Estimated by a model fitted to DFT

[ML-estimated r²SCAN+rVV10] hexagonal ZnO(10-10) on top of orthorhombic GdGaO3(110): interface separation energy = 1.89 J/m^2